# Output of a DFT surrogate for possibly hypothetical materials (not first-principles results)

Q: What does ML-r²SCAN give for GaInSc₃ (Cmcm, No. 63)?
A: The plasma frequency is 2.85 eV.

Task: estimate the ML-r²SCAN result for Si7Ni4P2Ru8 (I212121).
Answer: plasma frequency 2.40 eV

Q: What does ML-r²SCAN give for Ba₂NiP₄RuTi₂ (F4̄3m, No. 216)?
A: The plasma frequency is 2.15 eV.

Q: What does ML-r²SCAN give for Co₄P₄Y (P4₂/nmc, No. 137)?
A: The plasma frequency is 2.98 eV.